Predictions of a model fitted to DFT (not calculations)

Calculations on a-InSnGaOx (In:Sn:Ga = 51:30:19) with ML-r2SCAN+rVV10 (remark: a learned potential made the glass) yield a density of 6.54 g/cm³.
Calculations on amorphous Ca62La38 oxide with ML-r2SCAN+rVV10 (remark: a learned potential made the glass) yield a density of 4.36 g/cm³.